Estimated by a model fitted to DFT

surrogate HSE06 run on monoclinic HfO2 [P21/c], N interstitial beside Ag on the Hf site (remark: shallow levels aren't counted) finished: transition level above valence band (+1/0) = 1.11 eV
surrogate HSE06 run on ZnTe [F-43m], In_Zn-Li_i complex (remark: shallow levels aren't counted) finished: transition level above valence band (+2/0) = 2.11 eV
ML-estimated HSE06 run on wurtzite AlN, complex of As replacing an Al atom and an extra, interstitial Na atom (remark: shallow levels aren't counted) finished: +3/+1 level, VBM-referenced = 2.39 eV
surrogate HSE06 run on CuAu-I ordered InGaAs2, Na replacing a Ga atom paired with a V_Ga vacancy, an ordered alloy (remark: shallow levels aren't counted) finished: -1/-2 ionization level above the VBM = 0.56 eV
estimated HSE06 run on C [Fd-3m], oxygen interstitial beside nitrogen on the carbon site (remark: shallow levels aren't counted) finished: +1/-1 thermodynamic level (from VBM) = 2.26 eV
estimated HSE06 run on 4H-SiC, C monovacancy adjacent to the Ni interstitial (remark: shallow levels aren't counted) finished: +2/+1 ionization level above the VBM = 1.12 eV
estimated HSE run on cubic BN, complex formed by Nb substituting for B and a vanadium interstitial (remark: shallow levels aren't counted) finished: trap level Et − Ev (3+/2+) = 2 eV
surrogate HSE06 run on θ-Al2O3, Na_Al-Sr_Al pair (remark: shallow levels aren't counted) finished: thermodynamic charge transition level (-1/-2) from the valence band = 2.06 eV